Estimates, from a fitted model

# ML-estimated Debye temperature [kelvin]; ML-estimated enthalpy of formation ΔH_f [eV/atom]; ML-estimated total thermal conductivity [W m⁻¹ K⁻¹]; ML-estimated average volume per atom [Å³]
Zr3Si3Ag4Pt3Au2 = 237 -0.64 8.5 16.71
V0.6Ta0.4 = 283 -0.09 15.6 15.57
TiBa2 = 123 0.10 2.82 43.6
Nb9.27Ni3.73 (R-3m) = 351 -0.12 11.9 15.97
Sr3NiRh0.9Cr0.1O6 = 358 -2.28 2.16 13.34
ReMo4O3 = 399 -1.00 13.7 12.16
LiAu2 = 181 -0.37 74 17.05
Ce0.0017Zr0.0323Mo0.81B2 = 803 -0.43 47.7 8.80
Ba3Mn4Sn13 = 194 -0.35 4.55 26.3
EuSiSe3 (P212121) = 207 -1.34 1.13 26.6
PrGe2Pd6 = 240 -0.72 16.8 16.62
ZrSiSe4 = 224 -1.03 1.75 24.8
LaNbSe6Sr2 (C2/m) = 218 -1.73 0.67 26.9
Sr2CuS3 = 300 -1.70 1.59 23.1
Lu2HClO6 = 308 -2.12 1.82 12.53
SrRh4As12 = 332 -0.50 3.30 18.63
Pd0.2Rh0.8 = 441 0.02 113 13.94
LaSr0.72Ba0.28NiO4 = 383 -2.70 2.96 13.39
S5Sn2Ga = 241 -0.61 1.43 23.4
Fe2HgSe3 (Pnma) = 173 -0.33 1.80 22.7
Pr3Mg4Si4 = 380 -0.60 6.8 22.6
Eu3Y4Sb3Au5 = 188 -1.02 4.52 25.5
HfMg3Co = 321 -0.11 6.9 19.21
Cr2LuTe4 = 203 -0.74 1.23 26.1